# Predictions of a model fitted to DFT for materials that may not exist

ML-r2SCAN run on monoclinic BaTaF7 (barium tantalum fluoride) in P21/m finished: strongest infrared line wavenumber = 540 cm-1